Learned estimates of DFT results for possibly hypothetical materials:

TlBeAsS3 (space group Cmce, orthorhombic), T/K = 300 by ML-r2SCAN+rVV10 → lattice contribution to thermal conductivity in the isotopically pure limit 0.78 W/(m K)